## Fe1 Ir2 Na2 S11 U3 in Pnma
ML-r²SCAN results
mean electron effective mass: 7.7 m_e

## Ba3La(BO3)3 in R-3
ML-r²SCAN results
mean electron effective mass: 4.1 m_e